Surrogate-model predictions

ML-estimated r2SCAN+rVV10 predicts that R-3m PdCoO2(01-12) on Fd-3m LuIr2(110) has a work of interfacial separation of 2.83 J m⁻².
ML-estimated r2SCAN+rVV10 predicts that the AgMg(110)–BaWO₄(101) interface (remark: this method failed a lab check: a work of adhesion's change between two substrates) has a work of separation (WoS) of 0.47 J m⁻².
ML-estimated r2SCAN+rVV10 gives trigonal TiTe₂(0001)/cubic LaPd₃(111) a work of interfacial separation of 1.33 J m⁻².
ML-estimated r2SCAN+rVV10 gives rhombohedral KLaTe₂(10-14)/cubic RuSi(100) a work of interfacial separation of 1.44 J m⁻².
ML-estimated r2SCAN+rVV10 predicts that tetragonal Zr₃Te(110)/orthorhombic Cu₃Sn(021) has a work of interfacial separation of 3.27 J m⁻².
ML-estimated r2SCAN+rVV10 predicts that orthorhombic ScAlN₂(010) [wurtzite (10-10)]/β-PbF₂(110) has a work of interfacial separation of 1.66 J m⁻².
ML-estimated r2SCAN+rVV10 gives tetragonal TiAlN₂(001) [rock salt (100)]/PbFCl-type LaSF(001) (remark: this method failed a lab check: work of separation) a work of interfacial separation of 1.34 J m⁻².
ML-estimated r2SCAN+rVV10 gives cubic ThN(100)/tetragonal MnIr(112) a work of interfacial separation of 2.84 J m⁻².
ML-estimated r2SCAN+rVV10 predicts that C49 ZrSi₂(021)/hexagonal Zr₅Al₃C(10-10) has a work of interfacial separation of 3.02 J m⁻².
ML-estimated r2SCAN+rVV10 gives cubic ZnSe(111)A/trigonal SrMg₂As₂(0001) a work of interfacial separation of 0.73 J m⁻².
ML-estimated r2SCAN+rVV10 gives α-V₂C(010)/tetragonal Nb₄O₅(100) a work of interfacial separation of 4.55 J m⁻².
ML-estimated r2SCAN+rVV10 gives I4/mcm CuAl2(101) on Pm-3m NbRh3(100) a work of interfacial separation of 4.62 J m⁻².
ML-estimated r2SCAN+rVV10 gives cubic LaB₆(111)/hexagonal Ta₂AlC(0001) a work of interfacial separation of 3.9 J m⁻².
ML-estimated r2SCAN+rVV10 gives hexagonal MoN(10-11)/tetragonal MoO₂(101) a work of interfacial separation of 2.7 J m⁻².
ML-estimated r2SCAN+rVV10 gives the Y(0001)–W₂C(111) interface (remark: this method has passed no lab check, and failed one on pairs that react) a work of separation (WoS) of 3.42 J m⁻².
ML-estimated r2SCAN+rVV10 gives monoclinic SrNb₂O₆(010)/cubic InSb(110) a work of interfacial separation of 0.5 J m⁻².
ML-estimated r2SCAN+rVV10 predicts that orthorhombic Ti₆Ge₅(011)/tetragonal InGaP₂(112) [zincblende (110)] (remark: this method failed a lab check: work of separation) has a work of interfacial separation of 2.22 J m⁻².
ML-estimated r2SCAN+rVV10 gives tetragonal NbAs(103)/rhombohedral As(0001) a work of interfacial separation of 0.68 J m⁻².
ML-estimated r2SCAN+rVV10 gives hexagonal TaB₂(10-12)/cubic Fe₄N(100) a work of interfacial separation of 5.38 J m⁻².
ML-estimated r2SCAN+rVV10 predicts that cubic GaAs(100)/tetragonal HfO₂(001) has a work of interfacial separation of 0.54 J m⁻².
ML-estimated r2SCAN+rVV10 predicts that cubic RuAl(110)/trigonal Ta₂C(01-11) has a work of interfacial separation of 4.42 J m⁻².
ML-estimated r2SCAN+rVV10 gives C15 ScNi₂(100)/cubic LaSn₃(111) a work of interfacial separation of 2.48 J m⁻².
ML-estimated r2SCAN+rVV10 predicts that cubic TaIr₃(111)/orthorhombic Si₂N₂O(100) (remark: this method failed a lab check: work of separation) has a work of interfacial separation of 3.25 J m⁻².
ML-estimated r2SCAN+rVV10 gives A15 Nb₃Au(110)/cubic CuI(110) (remark: this method failed a lab check: work of separation) a work of interfacial separation of 2.13 J m⁻².